cubic MgCu2Si (space group No. 225) was studied in ML-r²SCAN, where its atomisation energy per atom equals 3.56 eV/atom.
trigonal La3In5HfO14 (space group No. 150) was studied in ML-r²SCAN, where its Fröhlich α (electrons) equals 2.15.
rhombohedral Ba2Sn3PtBr6O22 (space group No. 148) was studied in ML-r2SCAN shifted to the HSE06 gap, where its η_max of an ideal 0.5 μm thick solar cell (direct transitions only) equals 0.0 %.
Within ML-r2SCAN+rVV10, triclinic P24H16Cl2ZnNb2O4 (space group No. 2) is found to have a bulk modulus of 14 GPa.